# Surrogate-model predictions for known or invented materials (not simulated directly)

amorphous Nb₀.₆₅W₀.₃₅ was studied in ML-r2SCAN (remark: a learned potential made the glass), where its ΔE_form equals 0.26 eV atom⁻¹.
LaSr₃Si₈P₄ (C2/m, monoclinic) was studied in ML-HSE06, where its predicted Eg equals 0.00 eV.
Within ML-r2SCAN, KHSeO₄ (P2₁2₁2₁, orthorhombic) (remark: without LO-TO splitting) is found to have a maximum zone-center phonon frequency (no LO-TO splitting) of 2908 cm-1.
Within ML-r2SCAN, WMg₂ZnO₆ (P1, triclinic) is found to have a K0 of 149 GPa.